Machine-learning estimates for possibly hypothetical materials (not first-principles results).

ML-r2SCAN+rVV10 predicts that CuLa2SbS5 (Ima2, #46) has an E_f of -1.52 eV/atom.

ML-DFT (PBEsol) predicts that a (100)-oriented surface of ReScYC2 (F-43m, #216) has a workfunction of 3.54 eV.

ML-DFT (r2SCAN) gives a (100)-oriented surface of Ti2Sr3O7 (Fmm2, #42) an E_surf of 0.79 J m-2.

ML-r2SCAN+U predicts that a (100)-oriented surface of NiZn2Mg2O5 (P-43m, #215) has an E_surf of 1.53 J m-2.

ML-DFT (r2SCAN) gives a neutral vacant neodymium site in Ti3Nd2O9 (Cm, #8) (neodymium chemical potential at its upper limit) a formation energy of 12.68 eV.

ML-DFT (r2SCAN) predicts that Zn2NiTi6 (P-62m, #189) has an E_f of -0.18 eV/atom.

ML-DFT (r2SCAN) gives HgCuRaO3 (P-6m2, #187) an average electron effective mass of 1.43 mₑ.

ML-r2SCAN+rVV10 predicts that ZnCu3Te4 (Cm, #8) has an E_f of -0.15 eV/atom.

ML-DFT (r2SCAN) predicts that Al10Co2La (Cmcm, #63) has a predicted band gap of 0.00 eV.

ML-r2SCAN with HSE06 band edges predicts that Nb5Sb4 on AlN(0001) (remark: this method failed a lab check) has an n-type barrier height of 2.10 eV.

ML-hybrid DFT (HSE06) gives Cd3Ac3TeIO10 (P1, #1) a predicted band gap of 2.80 eV.

ML-r2SCAN+rVV10 gives C12H16Ca5Cl2N28O2 (P-1, #2) a predicted band gap of 4.11 eV.

ML-r2SCAN+rVV10 gives InTe7AsRu3 (I213, #199) an average electron effective mass of 0.63 mₑ.

ML-r2SCAN+rVV10 with HSE06 band edges predicts that Al on Ga's site in InGaP2 (I-42d) (remark: further charges may be stable) has a (0/1-) level relative to the valence band maximum of 2.21 eV.

ML-DFT (r2SCAN) predicts that MnNi9Au2 (P3m1) has a plasma frequency ωp of 5.29 eV.

ML-DFT (r2SCAN) gives a dilute Sc solute in body-centered tetragonal In a solution energy referenced to the solute's elemental chemical potential of -0.90 eV.

ML-DFT (r2SCAN) predicts that Ba3Zr2Si4Bi2O18 (Pbca, #61) has a mh of 10.1 mₑ.

ML-r2SCAN+rVV10 gives the (100) surface of Cs3K10Ta5Cu2Te12S8 (P1) an ionization potential of 4.34 eV.

ML-r2SCAN with HSE06 band edges gives AlGaN2 (10-10) covered by PdGa5 (remark: this method failed a lab check) an n-type barrier height of 1.89 eV.

ML-r2SCAN+rVV10 predicts that Al2BiSe4 (P4/nnc, #126) has a direction-averaged phonon thermal conductivity of the isotopically pure crystal at 300 K from the Boltzmann transport equation with r2SCAN of 3.6 W/m-K.

ML-DFT (r2SCAN) gives Mg3K2H8 (C2/m, #12) a modulus of rigidity (G) of 17.0 GPa.

ML-r2SCAN+rVV10 gives Ti9Co2Si6 (P3m1) a modulus of rigidity (G) of 92 GPa.

ML-DFT (r2SCAN) gives Th3CaC6 (R3c, #161) a bulk modulus K of 107 GPa.

ML-r2SCAN+rVV10 gives 29.9Al2O3-36.4TiO2-33.8GeO2 glass (mol%) (remark: a learned potential made the glass) an E_form of -2.82 eV/atom.

ML-r2SCAN+rVV10 with HSE06 band edges gives Si on Ga's site in CsGa3Te4 (Pbam) (remark: further charges may be stable) a (1+/0) level relative to the valence band maximum of 1.28 eV.

ML-hybrid DFT (HSE06) predicts that a scandium interstitial defect in CaH2P2O7 (C2/c, #15) (remark: further charges may be stable) has a (1+/0) level relative to the valence band maximum of 5.73 eV.

ML-DFT (r2SCAN) gives Pt and La on each other's sites in SnPtLa2 (Amm2, #38) (charge: 0) a total energy change on exchanging the positions of two nearby atoms of 3.81 eV.

ML-DFT (r2SCAN) gives a (10-11)-oriented surface of YGeO3 (P-31m, #162) an ionization potential of 5.62 eV.

ML-DFT (r2SCAN) predicts that Al0.52Si0.48O1.001N0.493 glass (remark: a learned potential made the glass) has a dielectric constant κ (static) of 7.7.

ML-DFT (r2SCAN) gives Ti3Sc3Zr10C2N14 (P31m, #157) a predicted band gap of 0.00 eV.

ML-DFT (r2SCAN) gives the (001) surface of Al2In3RuO3 (I4/mmm) a ΔE_F* (r2SCAN) of -1.01 eV.

ML-r2SCAN+rVV10 gives the ZrSi2 (001)/AgSbF6 (100) interface (remark: this method failed a lab check) an interfacial work of separation of 1.52 J m-2.